# Values estimated by a neural network for materials that may not exist (not calculations)

We ran ML-r²SCAN+rVV10 on ML antimonene contacted by Td-WTe$_{2}$ and found that its unrelaxed work of separation is 0.23 J/m².

We ran ML-r²SCAN+rVV10 on monolayer WSSe (Se side down) on NiAl(110) and found that its unrelaxed work of separation is 0.45 J/m².

When ML MoSSe (S side down) contacted by molybdenum disilicide (110) is calculated with ML-r²SCAN+rVV10, the unrelaxed work of separation is 1.01 J/m².

We ran ML-r²SCAN+rVV10 on ML hafnium disulfide contacted by aluminum (111) and found that its unrelaxed work of separation is 0.51 J/m².

When ML gallium(II) sulfide contacted by ruthenium (0001) is calculated with ML-r²SCAN+rVV10, the unrelaxed work of separation is 1.23 J/m².

When ML molybdenum disulfide contacted by indium (101) is calculated with ML-r²SCAN+rVV10, the unrelaxed work of separation is 0.46 J/m².

We ran ML-r²SCAN+rVV10 on ML antimony telluride contacted by rhenium (10-10) and found that its unrelaxed work of separation is 3.46 J/m².

When ML phosphorene contacted by tantalum disulfide is calculated with ML-r²SCAN+rVV10, the unrelaxed work of separation is 0.33 J/m².